# Properties predicted by machine learning for known or invented materials (not first-principles results)

When amorphous Ag49Sn20Zn20Ge11 oxide is calculated with ML-r²SCAN+rVV10 (remark: a learned potential made the glass), the average bond length d_avg is 2.205 Å. We ran ML-r2SCAN on GaAuSn (P63mc) and found that its elastic constant C44 is 18.8 GPa.